- BiInO2F2 in P2/c: ML-r2SCAN+rVV10 E_form -2.15 eV atom⁻¹
- bcc Na(110)/monoclinic NbAs2(001) stack, lattice match 2: ML-r2SCAN+rVV10 (remark: this method failed a lab check) work of separation 1.77 J/m²
- Er4Ga7IrPt18S2 in C2/m: ML-DFT (PBEsol) room-temperature resistivity 50 μΩ-cm
- crystalline ZrC deposited on Al2O3: ML-DFT (r2SCAN) (remark: a learned potential made the glass; this method failed a lab check) effective workfunction Φ_eff 4.32 eV
- Ti4Ni2O in Fd-3m: ML-DFT (r2SCAN) ħω_p 1.61 eV
- TaVC in Pnma: ML-DFT (r2SCAN) predicted energy gap 0.00 eV
- Cs2HfI4Br2 in C2/m: ML-hybrid DFT (HSE06) predicted energy gap 3.06 eV
- Nb4C3 (100) surface in C2/c: ML-DFT (r2SCAN) electron work function 4.05 eV
- Sr2Os2O7 in Fd-3m, (100) surface: ML-DFT (r2SCAN) DFT-r2SCAN OOH adsorption energy 2.73 eV
- orthorhombic SrN6(001) on tetragonal BaHfN2(001): ML-r2SCAN+rVV10 with HSE06 band edges E_v(film) - E_v(substrate) -3.91 eV
- YNiCu2 in Cmcm: ML-DFT (r2SCAN) ħω_p 4.21 eV
- R-3c LaAlO3(01-12) on Fd-3m Ge(100): ML-r2SCAN+rVV10 with HSE06 band edges E_v(film) - E_v(substrate) -3.14 eV
- V2In in I4/mcm: ML-DFT (r2SCAN) ħω_p 2.09 eV
- Zr6AgPt2 (001) surface in Fmmm: ML-DFT (PBEsol) electron work function 4.29 eV
- PdAgAu in Imm2, Ag–Pd antisite pair, charge: 0: ML-DFT (r2SCAN) formation energy of a pair of neighbouring anti-site defects 0.02 eV
- BaNi2As2 (221) surface in Cmc2_1: ML-DFT (r2SCAN) electron work function 3.47 eV
- tetragonal Ca4As2O(001) contacted by rhombohedral Bi(0001): ML-r2SCAN+rVV10 with HSE06 band edges (remark: this method failed a lab check) n-type barrier height 1.14 eV
- TeSe glass: ML-r2SCAN+D3 (remark: a learned potential made the glass) predicted E_g excluding tail states 1.06 eV
- CuSc2O4 in P-1: ML-DFT (r2SCAN) E_form -2.90 eV atom⁻¹
- Ba5Sr5La2Bi2O16 in I4/mmm: ML-r2SCAN+rVV10 E_form -2.85 eV atom⁻¹
- interface of InAlN (In fraction 0.1875) with ZnO, (10−10) orientation, at the in-plane lattice constant of ZnO: ML-HSE06+SOC (remark: this method failed a lab check) E_v(first layer) - E_v(second layer) -0.34 eV
- interface of LaScO3 with LaAl0.25Y0.75O3, (001) orientation, at the in-plane lattice constant of SrTiO3: an ML model of a dielectric-dependent hybrid+SOC (remark: this method failed a lab check) E_c(second layer) - E_c(first layer) 0.46 eV
- largely disordered W3Sr deposited on ZrO2: ML-DFT (r2SCAN) (remark: a learned potential made the glass) unrelaxed interfacial separation energy per unit area 3.68 J/m²
- BaAu2Al in P6_3/mmc: ML-DFT (r2SCAN) ħω_p 5.09 eV